Machine-learning estimates, not calculations

At the estimated r²SCAN+rVV10 level, the ScTe (10-10)/AgInSe2 (101) interface (remark: this method failed a lab check: work of separation) shows a work of separation of 0.5 J/m². According to estimated r²SCAN+rVV10, the LuIr2 (110)/Hf5Te4 (110) interface has a work of separation of 2.6 J/m². At the estimated r²SCAN+rVV10 level, the Pt2Si (100)/ZnAs2 (010) interface (remark: this method failed a lab check: work of separation) shows a work of separation of 1 J/m². According to estimated r²SCAN+rVV10, the TaN (11-20) (P-62m)/VB (010) interface has a work of separation of 5.3 J/m². At the estimated r²SCAN+rVV10 level, the BN (0001) (layered boron nitride structure)/K (110) interface (remark: this method failed its lab check) shows a work of separation of 0.2 J/m². At the estimated r²SCAN+rVV10 level, the Ag3Sn (001)/Bi (01-12) interface shows a work of separation of 0.9 J/m². At the estimated r²SCAN+rVV10 level, the NiSb (10-11)/Tb (0001) interface shows a work of separation of 3.5 J/m². According to estimated r²SCAN+rVV10, K(110) on V-ended V3Si(001) (A15 structure) (remark: this method has passed no lab check, and failed one on pairs that react) has a work of separation of 0.9 J/m². According to estimated r²SCAN+rVV10, Fm-3m Al(111) on P4/mcc NbTe4(110) has a work of separation of 0.8 J/m². At the estimated r²SCAN+rVV10 level, I4/mmm Pt2Si(112) on Fd-3m LaPt2(100) shows a work of separation of 3.2 J/m². According to estimated r²SCAN+rVV10, I-43d Cu15Si4(100) on Fm-3m SrSe(100) (remark: this method failed a lab check: work of separation) has a work of separation of 0.9 J/m². At the estimated r²SCAN+rVV10 level, the PrHg (110)/SiC (110) (F-43m) interface (remark: this method failed a lab check: work of separation) shows a work of separation of 2.5 J/m². According to estimated r²SCAN+rVV10, the Hf (0001)/cubic La (111) interface has a work of separation of 2.6 J/m². At the estimated r²SCAN+rVV10 level, the Nb4N5 (100)/MgAg (100) interface shows a work of separation of 2.2 J/m². At the estimated r²SCAN+rVV10 level, the As2Se3 (010)/Rb2Te (110) interface shows a work of separation of 0.4 J/m². According to estimated r²SCAN+rVV10, the Ir (100)/PbBr2 (001) interface (remark: this method failed a lab check: work of separation) has a work of separation of 1.2 J/m². At the estimated r²SCAN+rVV10 level, R-3m Bi2Se3(0001) on Pnma LaFeO3(110) shows a work of separation of 0.3 J/m². According to estimated r²SCAN+rVV10, the ScRh3 (110)/PdCoO2 (0001) interface has a work of separation of 4.3 J/m². According to estimated r²SCAN+rVV10, the YVO4 (100) (zircon type)/Sc (0001) interface (remark: this method failed a lab check: a work of adhesion's change between two substrates) has a work of separation of 3 J/m². According to estimated r²SCAN+rVV10, Pm-3m YZn(110) on P3121 AlAsO4(10-12) (remark: this method failed a lab check: work of separation) has a work of separation of 3.3 J/m². According to estimated r²SCAN+rVV10, the Ta2Ni (211)/Ba3SiO5 (110) interface (remark: this method failed a lab check: work of separation) has a work of separation of 1.8 J/m². According to estimated r²SCAN+rVV10, the MnIr (112)/Ba4Sb2O (101) interface (remark: this method failed a lab check: work of separation) has a work of separation of 1.7 J/m². At the estimated r²SCAN+rVV10 level, I41md NbAs(001) on I4/m Nb5Se4(100) shows a work of separation of 2.2 J/m². According to estimated r²SCAN+rVV10, Fd-3m MgCu2(110) on P4/mmm FeNi(100) has a work of separation of 3.9 J/m². At the estimated r²SCAN+rVV10 level, the hexagonal NbN (10-12)/V3B2 (100) interface shows a work of separation of 7.7 J/m². According to estimated r²SCAN+rVV10, P-62m Pd2Ge(11-21) on Cmcm Hf3AlN(001) has a work of separation of 3.4 J/m². At the estimated r²SCAN+rVV10 level, the Pt3Ge (211)/Ru (0001) interface shows a work of separation of 4.1 J/m². At the estimated r²SCAN+rVV10 level, the Ni (111)/Ni3Sn4 (100) interface shows a work of separation of 3 J/m². According to estimated r²SCAN+rVV10, the FeNi3 (111)/Be (0001) interface has a work of separation of 4.5 J/m². At the estimated r²SCAN+rVV10 level, R-3m B(01-12) on P4/nmm LiOH(001) shows a work of separation of 1.3 J/m². At the estimated r²SCAN+rVV10 level, Pm-3m TmMg(110) on P63/mmc BaAgSb(10-10) (remark: this method failed a lab check: work of separation) shows a work of separation of 1.1 J/m². According to estimated r²SCAN+rVV10, the Na3OCl (110)/ScAuSn (100) interface has a work of separation of 0.8 J/m².